Output of a DFT surrogate for possibly hypothetical materials (not simulated directly)

Task: estimate the ML-r2SCAN with HSE06 band edges result for O-site Cl (Cl(O)) in GeSe2O6 (P2_1/c) (remark: further charges may be stable).
Answer: charge-state transition level (0/+1) referenced to the VBM 2.83 eV

Task: estimate the ML-DFT-HSE06 result for H at an interstitial site (H(i)) in triclinic NbBiO4 (remark: further charges may be stable).
Answer: charge-state transition level (0/+1) referenced to the VBM 3.23 eV

Task: estimate the ML-r2SCAN with HSE06 band edges result for an O monovacancy (V(O)) in WIn2O6 (P2_12_12_1) (remark: further charges may be stable).
Answer: charge-state transition level (0/+1) referenced to the VBM 3.48 eV

Task: estimate the ML-DFT-HSE06 result for H at an interstitial site (H(i)) in V4Bi6CaO20 (P-1) (remark: further charges may be stable).
Answer: charge-state transition level (0/+1) referenced to the VBM 2.60 eV